Estimates for ideal, clean interfaces

compound & functional & remark & W$_{sep}$ [J/m^2] \\
\hline
P63/mmc CuS(0001) on Pm-3n V3Ge(111) & surrogate r2SCAN+rVV10 & - & 4.3 \\
P6/mmm HfB2(10-11) on R-3m KErTe2(11-20) & surrogate r2SCAN+rVV10 & this method failed a lab check: work of separation & 1.1 \\
F-43m GaSb(111)A on R-3m KLaS2(0001) & surrogate r2SCAN+rVV10 & - & 0.3 \\
MoS$_{2}$(0001) (R3m) covered by RbSmO$_{2}$(10$\bar{1}$4) (R$\bar{3}$m) & surrogate r2SCAN+rVV10 & - & 0.6 \\